Estimated by a model fitted to DFT

compound & system & theory & pairing energy for neutral defects (energy cost of separating the pair) [eV] \\
\hline
4H-carborundum & Cl–K complex ($\mathrm{Cl_{C}}$–$\mathrm{K_{i}}$) & ML-hybrid DFT (HSE06) & 1.46 \\